Machine-learning estimates.

When sodium uranium oxide (Na4UO5) (I4/m, No. 87) is calculated with ML-hybrid DFT (HSE06), the electronic contribution to the dielectric constant is 3.14.
When the (001) surface of C21H24O11 (P1, No. 1) is calculated with ML-DFT (r2SCAN), the surface energy γ is 0.07 J m⁻².
We ran ML-r²SCAN+rVV10 on 1L TiS3 contacted by Ti3C2Cl2 and found that its unrelaxed work of separation W_sep is 0.28 J m⁻².
When amorphous Si0.49Al0.38La0.13O1.75 is calculated with ML-DFT (r2SCAN) (remark: a learned potential made the glass), the formation energy per atom (ΔEf) is -3.11 eV atom⁻¹.
We ran ML-DFT (r2SCAN) on crystalline Sc3Hf on amorphous HfSiO4 with 4.5 O/nm² between them (remark: a learned potential made the glass) and found that its unrelaxed work of separation is 2.90 J m⁻².
When amorphous Se0.42Ge0.35Sc0.23 is calculated with ML-r²SCAN+rVV10 (remark: a learned potential made the glass), the volumetric mass density is 4.55 g/cm3.
When the WO3(−101)/CuZn(110) interface is calculated with ML-r²SCAN+rVV10 (remark: this method failed a lab check), the work of separation W_sep is 0.63 J m⁻².
When the (11-2) surface of Zr-Ni-Cu-In compound ZrNiCuIn (C2/m, No. 12) is calculated with ML-DFT (r2SCAN), the surface energy γ is 1.63 J m⁻².
We ran ML-r²SCAN with HSE06 band edges on the N_{H} defect in H4 N12 P6 S1 (I-43m, No. 217) (remark: further charges may be stable) and found that its (0/1-) acceptor level above the valence band is 3.42 eV.
When ScZr2Co9 (R-3m) is calculated with ML-DFT (r2SCAN), the B0 is 161 GPa.
When amorphous Se0.88Si0.09Ge0.03 is calculated with an ML model of a learned potential, the volumetric mass density is 3.80 g/cm3.
We ran ML-r²SCAN+rVV10, without spin-orbit coupling, over all directions on Ba6 Hf5 S19 Sb2 (P21/c, No. 14) and found that its conduction-band effective mass is 0.69 m₀.
When amorphous Zr52Al23Ni25 is calculated with ML-DFT (r2SCAN) (remark: a learned potential made the glass), the volumetric mass density is 6.25 g/cm3.
We ran an ML model of a dielectric-dependent hybrid with spin–orbit coupling on Ca0.5Pb0.5TiO3/PbTi0.25Ge0.75O3 on LaScO3(001) (remark: this method failed a lab check) and found that its valence band offset Ev(first layer) − Ev(second layer) is 0.21 eV.
We ran ML-DFT (r2SCAN) on zirconium silver carbide (Zr2AgC) (Cmcm, No. 63) and found that its plasma frequency is 3.06 eV.
When an amorphous SiO2/HfO2 gate stack with 75% Nb–25% Ce oxide dipole layer is calculated with ML-DFT (r2SCAN) (remark: a learned potential made the glass; this method failed a lab check; the HfO2 is largely crystalline), the ΔVt is -0.384 V.
When H2 Ni1 O2 (P-3m1, No. 164) is calculated with ML-hybrid DFT (HSE06), the electronic contribution to the dielectric constant is 3.07.
We ran ML-DFT (r2SCAN) on Si(111) contacted by PdSb and found that its specific interfacial energy is 0.29 J m⁻².
We ran ML-r²SCAN+rVV10 on hexagonal WN(0001) on top of tetragonal AgLaOS(001) (remark: this method failed a lab check) and found that its work of separation W_sep is 2.29 J m⁻².
We ran ML-r²SCAN+rVV10 on CsHoB3AuO7 (P21/m) and found that its conduction-band effective mass is 0.89 m₀.
When the Sr-Sc-Ir compound SrScIr (Pm, No. 6) is calculated with ML-DFT (r2SCAN), the shear modulus G is 20.3 GPa.
We ran ML-r²SCAN+rVV10 on AgAlTeS (Cc) (at 300 K) and found that its isotopically pure lattice thermal conductivity is 1.01 W/(m·K).
We ran ML-r²SCAN+rVV10 on amorphous La66Hf18Mg10Al6 oxide (remark: a learned potential made the glass) and found that its formation energy per atom (E_form) is -3.62 eV atom⁻¹.
We ran ML-r²SCAN+U on the (001) surface of Fe2 Ga2 Ge4 O13 (P21/m, No. 11) (from the bulk band edges) and found that its IP is 6.05 eV.